amorphous Ta45Si34La21 oxide was studied in ML-r2SCAN with HSE06's shift (remark: a learned potential made the glass; this method failed a lab check), where its predicted optical band gap E_g from the Tauc plot equals 5.11 eV.
In0.43Se0.43Ni0.14 glass was studied in ML-r2SCAN with HSE06's shift (remark: a learned potential made the glass; this method failed a lab check), where its predicted optical band gap E_g from the Tauc plot equals 0.90 eV.
Within ML-r2SCAN with HSE06's shift, Si0.74Ba0.2P0.06O1.83 glass (remark: a learned potential made the glass; this method failed a lab check) is found to have a predicted optical band gap E_g from the Tauc plot of 6.56 eV.
Within ML-r2SCAN with HSE06's shift, amorphous Ti25Se49Te26 (remark: a learned potential made the glass; this method failed a lab check) is found to have a predicted optical band gap E_g from the Tauc plot of 1.19 eV.